Neural-network predictions (not calculations)

[ML-r2SCAN+rVV10] K2Te3 [Pnma], (310) surface: surface energy = 0.29 J/m²
[ML-r²SCAN] tetragonal BiLa5Pt2 [I4/mcm]: ħω_p = 2.02 eV
[ML-r2SCAN+U+rVV10] monoclinic Ba2Cu2O10PtSc2Sr [C2/m]: K0 = 129 GPa
[ML-r²SCAN] Ba2Mg3Zn [R-3m]: shear modulus = 12.6 GPa